Estimates for ideal, clean interfaces

P-3m1 SrMg2N2(0001) on Fddd Sc2S3(001) was studied in surrogate r2SCAN+rVV10, where its work of separation equals 1.2 J/m2.
Within surrogate r2SCAN+rVV10, Pm-3m TbZn(110) on Pm-3m LiTl(100) is found to have a work of separation of 1.6 J/m2.
Ba(110) in contact with SrF$_{2}$(111) was studied in surrogate r2SCAN+rVV10 (remark: this method failed a lab check: a work of adhesion's change between two substrates), where its work of separation equals 0.4 J/m2.
Fd$\bar{3}$m Bi$_{2}$Ru$_{2}$O$_{7}$(100) on an I$\bar{4}$3d Sc$_{4}$C$_{3}$(100) substrate was studied in surrogate r2SCAN+rVV10 (remark: this method failed a lab check: work of separation), where its work of separation equals 3.4 J/m2.
Within surrogate r2SCAN+rVV10, P6/mmm MgB$_{2}$(10$\bar{1}$0) on a Cmcm YGe(010) substrate is found to have a work of separation of 2.7 J/m2.
Sb(0001) in contact with Al-terminated Ti$_{2}$AlN(0001) was studied in surrogate r2SCAN+rVV10 (remark: this method has passed no lab check, and failed one on pairs that react), where its work of separation equals 0.9 J/m2.
I4/mmm TiAl$_{3}$(112) on a P6$_{3}$/mmc WB$_{2}$(0001) substrate was studied in surrogate r2SCAN+rVV10, where its work of separation equals 4.5 J/m2.
R$\bar{3}$m Y$_{2}$C(0001) on a P6$_{3}$/mmc Cr$_{2}$AlC(10$\bar{1}$0) substrate was studied in surrogate r2SCAN+rVV10, where its work of separation equals 2.2 J/m2.
Within surrogate r2SCAN+rVV10, P6/mmm TiB$_{2}$(0001) on a Fm$\bar{3}$m La(100) substrate is found to have a work of separation of 4 J/m2.
Fd$\bar{3}$m LaRu$_{2}$(111) on a Pm$\bar{3}$m ZrIr$_{3}$(111) substrate was studied in surrogate r2SCAN+rVV10, where its work of separation equals 3.9 J/m2.
Within surrogate r2SCAN+rVV10, Fd$\bar{3}$m ZnGa$_{2}$O$_{4}$(100) on a P$\bar{4}$m2 AlGaAs$_{2}$(100) [zincblende (110)] substrate is found to have a work of separation of 2.5 J/m2.
C2 Ni$_{5}$Ge$_{3}$(100) on a F$\bar{4}$3m ScPtSb(100) substrate was studied in surrogate r2SCAN+rVV10 (remark: this method failed a lab check: work of separation), where its work of separation equals 2.6 J/m2.
Within surrogate r2SCAN+rVV10, Pm-3m ThRh3(100) on P63/mmc V2AlC(0001) is found to have a work of separation of 5.7 J/m2.
P$\bar{6}$m2 WN(10$\bar{1}$0) on an I4$_{1}$/amd Sn(100) substrate was studied in surrogate r2SCAN+rVV10, where its work of separation equals 0.8 J/m2.
Within surrogate r2SCAN+rVV10, P6$_{3}$mc PbI$_{2}$(0001) [4H polytype] on a R$\bar{3}$m NaErS$_{2}$(10$\bar{1}$4) substrate is found to have a work of separation of 0.2 J/m2.
Na(110) in contact with NiSi$_{2}$(111) was studied in surrogate r2SCAN+rVV10 (remark: this method has passed no lab check, and failed one on pairs that react), where its work of separation equals 1.5 J/m2.
Within surrogate r2SCAN+rVV10, Im$\bar{3}$m Li(100) on an I4$_{1}$/a SrWO$_{4}$(001) substrate (remark: this method failed a lab check: work of separation) is found to have a work of separation of 0.8 J/m2.
Within surrogate r2SCAN+rVV10, P6$_{3}$/mmc Ru(0001) on a Fm$\bar{3}$m TmN(100) substrate (remark: this method failed a lab check: work of separation) is found to have a work of separation of 2.5 J/m2.
Within surrogate r2SCAN+rVV10, Pnna BiNbO4(010) on Fm-3m Ba2MgWO6(111) is found to have a work of separation of 1.5 J/m2.
Ru(0001) in contact with Ta$_{2}$Si(112) was studied in surrogate r2SCAN+rVV10 (remark: this method has passed no lab check, and failed one on pairs that react), where its work of separation equals 5.1 J/m2.
Within surrogate r2SCAN+rVV10, Cmcm TaB(010) on Cmcm NiB(111) is found to have a work of separation of 5.1 J/m2.
Pm$\bar{3}$m NiAl(110) on a R$\bar{3}$m Sr$_{2}$NI(10$\bar{1}$4) substrate was studied in surrogate r2SCAN+rVV10 (remark: this method failed a lab check: work of separation), where its work of separation equals 1.1 J/m2.
Within surrogate r2SCAN+rVV10, Nb(110) on SnO2(101) (rutile structure) (remark: this method failed a lab check: a work of adhesion's change between two substrates) is found to have a work of separation of 4 J/m2.
Within surrogate r2SCAN+rVV10, Pm-3m NbO(100) on Pm-3m SrZrO3(100) (remark: this method failed a lab check: work of separation) is found to have a work of separation of 3.1 J/m2.
Fm-3m CdO(100) on Pmn21 Cu3PSe4(110) was studied in surrogate r2SCAN+rVV10, where its work of separation equals 0.5 J/m2.
Within surrogate r2SCAN+rVV10, P2$_{1}$/c Ag$_{2}$SiS$_{3}$(10$\bar{1}$) on a F$\bar{4}$3m BAs(111)A substrate is found to have a work of separation of 0.8 J/m2.
P63/mmc Cr2AlC(10-10) on Im-3 IrAs3(110) was studied in surrogate r2SCAN+rVV10 (remark: this method failed a lab check: work of separation), where its work of separation equals 2 J/m2.
Immm Sr2PdO3(001) on I4/mmm Bi2O2Se(103) was studied in surrogate r2SCAN+rVV10, where its work of separation equals 0.6 J/m2.
Fm$\bar{3}$m ZrC(100) on a Pnma PbBr$_{2}$(001) substrate was studied in surrogate r2SCAN+rVV10 (remark: this method failed a lab check: work of separation), where its work of separation equals 0.5 J/m2.
Within surrogate r2SCAN+rVV10, Fm$\bar{3}$m Cu(100) on a P$\bar{3}$1m CaSb$_{2}$O$_{6}$(11$\bar{2}$0) substrate (remark: this method failed a lab check: work of separation) is found to have a work of separation of 1.8 J/m2.
Pm$\bar{3}$m VIr$_{3}$(100) on a Fm$\bar{3}$m ThO$_{2}$(110) substrate was studied in surrogate r2SCAN+rVV10 (remark: this method failed a lab check: work of separation), where its work of separation equals 2 J/m2.
Within surrogate r2SCAN+rVV10, La(001) in contact with Li$_{2}$O(111) (remark: this method failed a lab check: a work of adhesion's change between two substrates) is found to have a work of separation of 0.5 J/m2.